Compound & Method & Remark & Formation energy per atom (E$_{form}$) [eV atom⁻¹] \\
\hline
amorphous Mo85H15 at 2.196 g/cm³ & ML-r2SCAN+rVV10 & a learned potential made the glass & 0.39 \\
non-crystalline Al$_{26}$Si$_{14.6}$O$_{41.6}$N$_{17.8}$ & ML-r2SCAN+rVV10 & a learned potential made the glass & -2.50 \\
non-crystalline Hf$_{20.6}$Al$_{9.2}$La$_{3.7}$Zr$_{3.3}$O$_{55.7}$N$_{7.6}$ & ML-r2SCAN+rVV10 & a learned potential made the glass & -3.36 \\
non-crystalline (Ti$_{0.63}$Zr$_{0.37}$)O$_{2}$ & ML-r2SCAN+rVV10 & a learned potential made the glass & -3.44 \\
amorphous Sb18Ga11Te71 & ML-r2SCAN+rVV10 & a learned potential made the glass & -0.05 \\
amorphous Ta71Pb21W8 oxide & ML-r2SCAN+rVV10 & a learned potential made the glass & -2.75 \\
amorphous B82Cr18 oxide & ML-r2SCAN+rVV10 & a learned potential made the glass & -2.46 \\
non-crystalline In-Sb (48 at.% Sb, balance In) & ML-r2SCAN+rVV10 & a learned potential made the glass & -0.01 \\
non-crystalline silicon yttrium oxide (Si$_{0.73}$Y$_{0.27}$O$_{1.865}$) & ML-r2SCAN+rVV10 & a learned potential made the glass & -3.20 \\
a-Fe-B-C-Cr (17 at.% B, 13 at.% C and 8 at.% Cr, balance Fe) & ML-r²SCAN & a learned potential made the glass & 0.15 \\
amorphous Ga58Ge21Zn12Sn9 oxide & ML-r2SCAN+rVV10 & a learned potential made the glass & -1.87 \\
non-crystalline tin gallium hafnium oxide (Sn$_{0.43}$Ga$_{0.38}$Hf$_{0.19}$O$_{1.81}$) & ML-r2SCAN+rVV10 & a learned potential made the glass & -2.22 \\
amorphous Si86Al14 oxynitride with 6% N & ML-r2SCAN+rVV10 & a learned potential made the glass & -2.84 \\
non-crystalline In-Se-Ge-Zn (32 at.% Se, 20 at.% Ge and 16 at.% Zn, balance In) & ML-r2SCAN+rVV10 & a learned potential made the glass & -0.30 \\
non-crystalline IGO (Ga:In = 55:45) & ML-r2SCAN+rVV10 & a learned potential made the glass & -1.91 \\
non-crystalline Se-Ge-Si-Te (6 at.% Ge, 6 at.% Si and 3 at.% Te, balance Se) & ML-r2SCAN+rVV10 & a learned potential made the glass & -0.04 \\